# Learned estimates of DFT results for materials that may not exist (not simulated directly)

## SiPO3F [P21/c]
ML-r2SCAN+rVV10 results
44 component of the elastic stiffness tensor in Voigt notation: 18.5 GPa

## In2Te2S [Imm2]
ML-r2SCAN+rVV10 and PBEsol+U results
max. coupling kt²: 2.21 %

## Sn7GePd8O8 [P2]
ML-DFT (r2SCAN) results
speed of longitudinal sound waves: 4.22 km/s

## Sr3Au2Al4 [C2/m]
ML-DFT (r2SCAN) results
reflectance at the dip: 41.4 %

## Y4MnCoS8 [P6322]
ML-r2SCAN and PBEsol+U results
birefringence Δn: 0.147

## Sr4CaSc2Ga2Te12 [Cc]
ML-r2SCAN+rVV10 results
predicted hydrostatic deformation potential of the gap (dE_g/dlnV): 1.56 eV

## Rb(BrF5)2(HF2) [I4/mcm], neutral Rb vacancy defect (VRb), Rb-rich
ML-DFT (r2SCAN) results
total magnetic moment change ΔM: 1.01 μ_B

## K2RaSe6S5 [Pmmn]
ML-r2SCAN+rVV10 shifted to the HSE06 gap results
nc(589 nm): 2.74

## rhombohedral Bi3Se4(0001)/tetragonal CuAl2(110)
ML-r2SCAN+rVV10 results
Φ(Bi3Se4) − Φ(CuAl2): 0.24 eV

## a-Ge5Si21Te7Se67 (at.%)
ML-r2SCAN+rVV10 results
remark: a learned potential made the glass
average distance between bonded atoms: 2.340 Å

## NdScSn2O7 [P4/n]
ML-DFT (r2SCAN) results
energy offset of the second conduction band from the first: 1.06 eV

## Mg2GeSiN4 [I-4]
ML-DFT (r2SCAN) results
in-plane (ab) hole effective mass: 1.85 m_e

## Rb2CaCr2O8 [R-3m]
ML-DFT (r2SCAN) results
energy separation between the two highest valence bands: 0.008 eV

## YBRuO [P2_1/m]
ML-DFT (PBEsol) results
Young's modulus: 204 GPa

## ScIn2AgGa2 [P-3m1]
ML-DFT (r2SCAN) results
position of the reflectivity dip: 473 nm

## SrSc8Zn4 [I4/mmm]
ML-DFT (r2SCAN) results
lowest-energy plasmon: 12.6 eV

## Rh4Ga3Sn [I4/mmm]
ML-DFT (r2SCAN) results
lowest-energy plasmon: 18.8 eV

## Mn8Co3Al4 [P3m1]
ML-DFT (r2SCAN) results
saturation magnetisation μ_0M_s: 0.066 T

## Ca8Nb4VAgO21 [P2_1/c]
ML-DFT (r2SCAN) results
mean vibrational frequency: 327 cm⁻¹

## La3Y2Co2 [C2/m]
ML-DFT (r2SCAN) results
CIELAB lightness: 80.9

## SiSn6GeO10 [P-4n2]
ML-r2SCAN+rVV10 results
predicted min. direct gap: 2.00 eV

## Ti3Mo3AsC5 [P2/m]
ML-DFT (r2SCAN) results
minimum unscreened ħω_p over polarizations: 2.52 eV

## B6H9ClN2O2 [C2/c]
ML-r2SCAN+rVV10 shifted to the HSE06 gap results
refractive index in the long-wavelength limit: 1.66

## Cu3PSe4 [I-42m], substitutional Zn on the Cu site (ZnCu), in the growth that favours it most
ML-r2SCAN with HSE06 band edges results
remark: further charges may be stable
charge-state 0 formation energy (EF at the VB maximum): 1.16 eV